# Properties predicted by machine learning for materials that may not exist (not first-principles results)

When Ag6 B1 Ba2 Lu2 Sn1 (space group Cmcm, #63) is calculated with ML-DFT (r2SCAN), the plasma frequency is 2.6 eV.
We ran ML-DFT (r2SCAN) on Mg4 Rh5 Ta1 (space group P4/mmm, #123) and found that its plasma frequency is 4.4 eV.
When SrCaMgTiAu2 (space group Pnma) is calculated with ML-DFT (r2SCAN), the plasma frequency is 2.3 eV.
When In1 Pt1 Si2 (space group P4/nmm, #129) is calculated with ML-DFT (r2SCAN), the plasma frequency is 5.7 eV.
When Al7 Ca2 Pd1 (space group P4mm, #99) is calculated with ML-DFT (r2SCAN), the plasma frequency is 4.4 eV.
When Al2 Pd1 Pt3 Y2 (space group P3m1, #156) is calculated with ML-DFT (r2SCAN), the plasma frequency is 4.7 eV.
We ran ML-DFT (r2SCAN) on Al3 Mg1 (space group P6_3/mmc, #194) and found that its plasma frequency is 8.8 eV.
When ordered YPd2As1.5P0.5 (space group P-4m2, #115) is calculated with ML-DFT (r2SCAN), the plasma frequency is 3.8 eV.
We ran ML-DFT (r2SCAN) on Au2 Ca1 In2 (space group P2_1/m, #11) and found that its plasma frequency is 4.8 eV.
We ran ML-DFT (r2SCAN) on Al2 C1 Nb4 S1 (space group P6_3/mmc, #194) and found that its plasma frequency is 3.6 eV.
When As1 Hf1 Pt5 (space group P4/mmm, #123) is calculated with ML-DFT (r2SCAN), the plasma frequency is 3.0 eV.
We ran ML-DFT (r2SCAN) on Pd1 Si2 Ti2 (space group I4/mmm, #139) and found that its plasma frequency is 3.0 eV.